ML estimates for possibly hypothetical materials

At the ML-r2SCAN+rVV10 with HSE06 band edges level, monolayer WSe2 supported on IrO2(110) (remark: this method failed a lab check) shows a Schottky barrier Φn of 1.75 eV.

At the ML-r2SCAN with HSE06's shift level, amorphous 60.9HfO2–17.4B2O3–14.9SiO2–6.8Al2O3 (mol%) (remark: a learned potential made the glass; this method failed a lab check) shows a predicted Tauc bandgap Eg of 5.88 eV.

According to ML-HSE06, N on Se's site in GeAsSe (C2/m) (remark: further charges may be stable) has an acceptor ionization energy (0/1−) of 0.34 eV.

According to ML-r²SCAN, the (511) surface plane of monoclinic Cu2GaAlO4 (C2/m, #12) has a surface energy σ of 1.03 J m-2.

At the ML-r²SCAN level, tetragonal La2Cu2AsO2Nb (P4mm, #99) shows a G-modulus of 49 GPa.

At the ML-r2SCAN+rVV10 level, the Ir(001)/rhombohedral oxyfluoride-structured YOF(0001) interface (remark: this method failed a lab check) shows an interfacial work of separation of 0.56 J m-2.

At the ML-HSE06 level, N on Se's site in CdZn4Se5 (I-4m2) (remark: further charges may be stable) shows an acceptor ionization energy (0/1−) of 0.08 eV.

At the ML-r²SCAN level, Mn3Sr on amorphous Al2O3 (remark: a learned potential made the glass; this method failed a lab check) shows an eWF of 3.27 eV.

At the ML-r²SCAN level, Sr and P on each other's sites in Sr3P2O8 (P21/c) (charge: 0) shows a ΔE for site exchange of a nearby atom pair of 7.32 eV.

According to ML-RPBE, the (331) surface plane of cubic Hf2TiGa (Fm-3m, #225) has an adsorption energy of COOH calculated with the RPBE functional of -2.36 eV.

According to ML-HSE06, an As_S center in cubic CdS (F-43m, #216) (remark: further charges may be stable) has an acceptor ionization energy (0/1−) of 1.14 eV.

At the ML-r2SCAN on a learned potential's paths level, interstitial lead (Pb_i) diffusion in orthorhombic Ca7Pb3O2 (Cmmm, #65) (path: the easiest) shows a migration energy ΔEm of 0.34 eV.

According to ML-r2SCAN+rVV10 with HSE06 band edges, tetragonal PtS(101) on top of cubic CsPbF3(100) has a ΔEv (PtS relative to CsPbF3) of 0.20 eV.

According to ML-r²SCAN, the (001) surface of Fe14Cu22Ge4Bi7 (P-4m2) has a surface energy σ of 0.27 J m-2.

At the ML-r2SCAN+rVV10 level, triclinic C7H11O15S2B3 (P-1, #2) shows a CBM effective mass of 11.7 m_0.

At the ML-r2SCAN with HSE06's shift level, amorphous B74P15Ni11 oxide (remark: a learned potential made the glass; this method failed a lab check) shows a predicted Tauc bandgap Eg of 5.99 eV.

According to ML-r2SCAN+U+rVV10, the (001) surface plane of triclinic Y11W12SiO48 (P1, #1) has a surface energy σ of 1.32 J m-2.

According to ML-r2SCAN with HSE06 band edges, WSi2 on Ge(111) (remark: this method failed a lab check) has a Schottky barrier Φn of 0.69 eV.

According to ML-DD-RSH-CAM, Sb on Ru's site in Lu2RuO5 (C2/m) (remark: further charges may be stable) has an acceptor ionization energy (0/1−) of 2.79 eV.

According to ML-r2SCAN+rVV10, trigonal Te(10-10) covered by bcc Na(110) (remark: this method failed a lab check) has an interfacial work of separation of 1.18 J m-2.

At the ML-r²SCAN level, orthorhombic HfZr5Si4 (Amm2, #38) shows a heat of formation of -0.89 eV per atom.

At the ML-r²SCAN level, crystalline Ti3Ir on amorphous HfSiO4 (remark: a learned potential made the glass; this method failed a lab check) shows an eWF of 4.04 eV.

According to ML-HSE06, monoclinic Y6SbAs2P3 (C2/m, #12) has a predicted band gap of 0.00 eV.

According to ML-HSE06 with spin–orbit coupling, the In0.25Ga0.75As0.25Sb0.75/Al0.375Ga0.625As0.0625Sb0.9375 heterojunction on a (001) Zn0.625Cd0.375Se substrate (remark: this method failed a lab check) has a ΔEv (In0.25Ga0.75As0.25Sb0.75 relative to Al0.375Ga0.625As0.0625Sb0.9375) of 0.10 eV.